Calculated results with some random noise added

HfO2 (Pca21), Al migration by the vacancy mechanism, polar orthorhombic, on Hf's site, paired with a vacancy of Hf, charge -5 | approximate r2SCAN (remark: The guest and the vacancy have formal charges of one sign, so they may repel, and be kept together only by the definition) | migration enthalpy (along [0 0 1]) 2.58 eV
sapphire (Al2O3), complex of one Ga atom in place of a host Al atom and one Zr atom in place of a host Al atom at nearest-neighbour separation | approximate HSE06 | binding energy of the neutral pair 0.17 eV
β-Ga2O3, nearest-neighbor pair of titanium in place of one gallium atom and carbon on the oxygen site | approximate HSE06 (remark: C_O–Ti_Ga(+6) has rearranged away from the named sites; C_O–Ti_Ga(+6) may not be converged; the host may rearrange around C_O–Ti_Ga(+6); C_O(+5) may not be converged) | Fermi-level-dependent binding energy at the host's own trapped hole's level -1.12 eV
4H-silicon carbide, interstitial vanadium diffusion, q = 0, unpaired electrons: 1 | approximate HSE (remark: The lowest form's or the saddle's largest moves, in the smaller cell and then in HSE06, add up to over 0.8 Å, so HSE06's value is less sure) | E_mig within the (0 0 1) plane 2.87 eV
C (Fd-3m), S on the C site beside Be in place of one C atom | approximate HSE06 | binding energy (positive if they attract) (Fermi level at mid-gap) 5.63 eV
diamond cubic Si (Fd-3m), substitutional Sn on the Si site and one Zn atom in place of a host Si atom side by side | approximate HSE06 (remark: at or just beyond a band edge in HSE06) | (+1/0) level measured from the valence band maximum -0.19 eV
hexagonal GaN, Ca substituting for Ga beside C in place of one N atom | approximate HSE06 | neutral complex dissociation energy 0.25 eV
wurtzite AlN, Be on Al's site next to Ti on Al's site | approximate HSE06 | defect-pair binding energy for Be_Al(0) + Ti_Al(+1) → Be_Al–Ti_Al(+1) -0.07 eV
monoclinic ZrO2, extra, interstitial H atom beside Si replacing a Zr atom | approximate HSE06 | thermodynamic +1/-1 level above the valence band 4.1 eV
hexagonal BN, first-neighbour pair formed by substitutional N on the B site and substitutional B on the N site | approximate HSE06 | neutral complex dissociation energy 7.63 eV